At the ML-DD-RSH-CAM level, Va_S in VLaS₄ (I4₁/acd) (remark: further charges may be stable) shows an ε(0/+) − Ev of 2.11 eV.